ML-r²SCAN gives Mg₂ZnNi₃Pt₆ (No. 41) a K_0 of 187 GPa.